Properties predicted by machine learning:

formula  symmetry  functional  plasma frequency [eV]
Ti$_5$ScZn$_4$  P4/mmm, no. 123  ML-DFT-r2SCAN  2.28
TiSrIr$_2$N$_2$  P-4m2, no. 115  ML-DFT-r2SCAN  5.53
Sr$_2$Au$_4$AgSe$_3$  P-4m2, no. 115  ML-DFT-r2SCAN  2.77
Sc$_2$Mg$_2$Fe$_{15}$  R-3m, no. 166  ML-DFT-r2SCAN  3.48
CaNi$_6$Ga$_4$  P-6m2, no. 187  ML-DFT-r2SCAN  3.50
V$_5$Ru$_6$Ge  P2/m, no. 10  ML-DFT-r2SCAN  2.61
Hf$_3$Th$_2$Ti$_{20}$Sn$_5$  P6/mmm, no. 191  ML-DFT-r2SCAN  1.68
Y4BaInAl2  R-3m  ML-DFT-r2SCAN  2.38
BaLaZn$_3$  Cmcm, no. 63  ML-DFT-r2SCAN  2.87
TiNbMo$_2$  Fm-3m, no. 225  ML-DFT-r2SCAN  7.88
Ba40Sb5P12N8  Cmmm  ML-r2SCAN+rVV10  0.86
BaSrNiIr  R3m, no. 160  ML-r2SCAN+rVV10  2.34
SrAl4Ge  P21  ML-DFT-r2SCAN  4.37
BaMgSc$_2$Cu$_2$Pt$_2$  F-43m, no. 216  ML-DFT-r2SCAN  3.81
Hf$_4$NiBi$_2$  I4/mcm, no. 140  ML-DFT-r2SCAN  2.29
plutonium diselenide  P4/nmm, no. 129  ML-DFT-r2SCAN  4.18